These calculated values have been blurred a little, so none is exact

With approximate HSE06, we obtain for the first-neighbour pair formed by the N_i defect and a single Mn atom replacing Ga in wurtzite GaN [P63mc] a binding energy of the complex formed via Mn_Ga(-1) + N_i(0) → Mn_Ga–N_i(-1) of 1.42 eV. With approximate HSE06, we obtain for Mg on the Si sublattice in the first coordination shell of the N-on-O substitution in α-quartz SiO2 (remark: Mg_Si–N_O can rearrange into a lower defect; the host may rearrange around Mg_Si(0)) a complex binding energy for total charge +1 of 4.55 eV.